formula; method; remark; result
In0.0625Ga0.9375As0.875P0.125/GaAs0.6875P0.3125 interface on a (001) GaAs substrate; ML-HSE06+SOC; this method failed a lab check; conduction band offset E_c(GaAs0.6875P0.3125) − E_c(In0.0625Ga0.9375As0.875P0.125) 0.18 eV
GaAs/In0.125Al0.875As0.125P0.875 interface on a (110) Ge substrate; ML-HSE06+SOC; this method failed a lab check; conduction band offset E_c(In0.125Al0.875As0.125P0.875) − E_c(GaAs) -0.06 eV
CdSe0.0625Te0.9375/Hg0.625Cd0.375S0.125Te0.875 interface on a (001) GaSb substrate; ML-HSE06+SOC; this method failed a lab check; conduction band offset E_c(Hg0.625Cd0.375S0.125Te0.875) − E_c(CdSe0.0625Te0.9375) -0.80 eV
In0.5625Al0.4375As/Al0.125Ga0.875As0.375Sb0.625 on Ge0.90625Sn0.09375(110); ML-HSE06+SOC; this method failed a lab check; conduction band offset E_c(Al0.125Ga0.875As0.375Sb0.625) − E_c(In0.5625Al0.4375As) 0.12 eV
In0.375Ga0.625As0.25Sb0.75/GaSb on In0.3125Ga0.6875As(110); ML-HSE06+SOC; this method failed a lab check; conduction band offset E_c(GaSb) − E_c(In0.375Ga0.625As0.25Sb0.75) 0.28 eV
In0.3125Ga0.6875Sb/In0.3125Al0.6875As0.5625Sb0.4375 interface on a (001) InAs substrate; ML-HSE06+SOC; this method failed a lab check; conduction band offset E_c(In0.3125Al0.6875As0.5625Sb0.4375) − E_c(In0.3125Ga0.6875Sb) 0.24 eV
AlSb/In0.5Al0.5P0.5Sb0.5 on InAs(110); ML-HSE06+SOC; this method failed a lab check; conduction band offset E_c(In0.5Al0.5P0.5Sb0.5) − E_c(AlSb) -0.35 eV
Zn0.5625Cd0.4375Se/MgS0.1875Se0.8125 interface on a (001) InP substrate; ML-HSE06+SOC; this method failed a lab check; conduction band offset E_c(MgS0.1875Se0.8125) − E_c(Zn0.5625Cd0.4375Se) 0.92 eV
Cd0.25Mg0.75S0.9375Se0.0625/ZnSe interface on a (001) GaAs substrate; ML-HSE06+SOC; this method failed a lab check; conduction band offset E_c(ZnSe) − E_c(Cd0.25Mg0.75S0.9375Se0.0625) -0.11 eV
In0.375Al0.5625Ga0.0625As0.25Sb0.75/In0.25Al0.5625Ga0.1875As interface on a (001) GaSb substrate; ML-HSE06+SOC; this method failed a lab check; conduction band offset E_c(In0.25Al0.5625Ga0.1875As) − E_c(In0.375Al0.5625Ga0.0625As0.25Sb0.75) -0.46 eV
In0.25Ga0.75As0.25P0.75/In0.75Al0.25As interface on a (110) InAs substrate; ML-HSE06+SOC; this method failed a lab check; conduction band offset E_c(In0.75Al0.25As) − E_c(In0.25Ga0.75As0.25P0.75) 0.11 eV
Al0.25Ga0.75As0.75Sb0.25/In0.6875Ga0.3125As interface on a (110) GaAs substrate; ML-HSE06+SOC; this method failed a lab check; conduction band offset E_c(In0.6875Ga0.3125As) − E_c(Al0.25Ga0.75As0.75Sb0.25) -0.65 eV
GaAs/In0.0625Al0.9375As interface on a (001) In0.1875Al0.8125As substrate; ML-HSE06+SOC; this method failed a lab check; conduction band offset E_c(In0.0625Al0.9375As) − E_c(GaAs) 0.28 eV
In0.5Ga0.5As/AlP interface on a (001) AlAs0.375Sb0.625 substrate; ML-HSE06+SOC; this method failed a lab check; conduction band offset E_c(AlP) − E_c(In0.5Ga0.5As) 0.30 eV
InAs0.5P0.5/InSb interface on a (001) GaSb substrate; ML-HSE06+SOC; this method failed a lab check; conduction band offset E_c(InSb) − E_c(InAs0.5P0.5) 0.51 eV
Sn0.75Ge0.25/Si0.5Ge0.5 on Ge(110); ML-HSE06+SOC; this method failed a lab check; conduction band offset E_c(Si0.5Ge0.5) − E_c(Sn0.75Ge0.25) 0.25 eV
AlAs0.625Sb0.375/Al0.375Ga0.625As0.6875Sb0.3125 interface on a (001) In0.375Al0.625As substrate; ML-HSE06+SOC; this method failed a lab check; conduction band offset E_c(Al0.375Ga0.625As0.6875Sb0.3125) − E_c(AlAs0.625Sb0.375) -0.02 eV
In0.5Al0.5As0.5Sb0.5/GaAs0.125Sb0.875 interface on a (110) GaSb substrate; ML-HSE06+SOC; this method failed a lab check; conduction band offset E_c(GaAs0.125Sb0.875) − E_c(In0.5Al0.5As0.5Sb0.5) -0.15 eV
In0.375Ga0.625As0.4375P0.5625/In0.5625Ga0.4375As0.5625Sb0.4375 interface on a (001) InP substrate; ML-HSE06+SOC; this method failed a lab check; conduction band offset E_c(In0.5625Ga0.4375As0.5625Sb0.4375) − E_c(In0.375Ga0.625As0.4375P0.5625) -0.09 eV
Zn0.25Mg0.75Se0.75Te0.25/In0.375Ga0.625As0.5Sb0.5 interface on a (001) InP substrate; ML-HSE06+SOC; this method failed a lab check; conduction band offset E_c(In0.375Ga0.625As0.5Sb0.5) − E_c(Zn0.25Mg0.75Se0.75Te0.25) -0.61 eV
Zn0.4375Cd0.5625Se/Al0.875Ga0.125As0.9375Sb0.0625 interface on a (001) Zn0.375Cd0.625Se substrate; ML-HSE06+SOC; this method failed a lab check; conduction band offset E_c(Al0.875Ga0.125As0.9375Sb0.0625) − E_c(Zn0.4375Cd0.5625Se) 0.60 eV
In0.75Ga0.25Sb/In0.0625Al0.9375As on GaSb(001); ML-HSE06+SOC; this method failed a lab check; conduction band offset E_c(In0.0625Al0.9375As) − E_c(In0.75Ga0.25Sb) 0.08 eV
InAs0.9375Sb0.0625/Al0.4375Ga0.5625As0.0625Sb0.9375 interface on a (110) GaSb substrate; ML-HSE06+SOC; this method failed a lab check; conduction band offset E_c(Al0.4375Ga0.5625As0.0625Sb0.9375) − E_c(InAs0.9375Sb0.0625) 1.26 eV
Cd0.9375Mg0.0625S/Zn0.5Mg0.5Se interface on a (001) Cd0.5625Mg0.4375S substrate; ML-HSE06+SOC; this method failed a lab check; conduction band offset E_c(Zn0.5Mg0.5Se) − E_c(Cd0.9375Mg0.0625S) 0.89 eV
GaAs0.8125P0.1875/In0.1875Ga0.8125As on GaP(001); ML-HSE06+SOC; this method failed a lab check; conduction band offset E_c(In0.1875Ga0.8125As) − E_c(GaAs0.8125P0.1875) -0.28 eV
GaAs0.5625P0.4375/Si0.875Sn0.125 on Si0.75Ge0.25(001); ML-HSE06+SOC; this method failed a lab check; conduction band offset E_c(Si0.875Sn0.125) − E_c(GaAs0.5625P0.4375) -0.49 eV
Al0.125Ga0.875N/InN on AlN(0001); ML-HSE06+SOC; this method failed a lab check; conduction band offset E_c(InN) − E_c(Al0.125Ga0.875N) -1.52 eV
In0.375Ga0.625As0.4375Sb0.5625/GaSb interface on a (001) InAs substrate; ML-HSE06+SOC; this method failed a lab check; conduction band offset E_c(GaSb) − E_c(In0.375Ga0.625As0.4375Sb0.5625) 0.49 eV
Al0.0625Ga0.9375As/AlAs0.3125P0.6875 interface on a (110) AlAs0.9375P0.0625 substrate; ML-HSE06+SOC; this method failed a lab check; conduction band offset E_c(AlAs0.3125P0.6875) − E_c(Al0.0625Ga0.9375As) -0.16 eV
In0.5625Ga0.4375As/In0.875Al0.125P0.8125Sb0.1875 on InP(001); ML-HSE06+SOC; this method failed a lab check; conduction band offset E_c(In0.875Al0.125P0.8125Sb0.1875) − E_c(In0.5625Ga0.4375As) 0.41 eV
GaP0.3125Sb0.6875/Ge0.875Sn0.125 interface on a (001) GaAs0.0625Sb0.9375 substrate; ML-HSE06+SOC; this method failed a lab check; conduction band offset E_c(Ge0.875Sn0.125) − E_c(GaP0.3125Sb0.6875) -0.58 eV
GaAs0.0625P0.9375/Al0.3125Ga0.6875As interface on a (001) ZnSe substrate; ML-HSE06+SOC; this method failed a lab check; conduction band offset E_c(Al0.3125Ga0.6875As) − E_c(GaAs0.0625P0.9375) 0.18 eV